Rough figures, taken from calculations and perturbed at random

| Formula | Case | Method | Remark | 0/-1 level relative to the VBM [eV] |
|---|---|---|---|---|
| monoclinic HfO2 | nearest-neighbor pair of a Sr_Hf substitution and Al in place of one Hf atom | approximate HSE06 | the host may rearrange around Al_Hf–Sr_Hf(0); the host may rearrange around Al_Hf–Sr_Hf(-1) | 0.44 |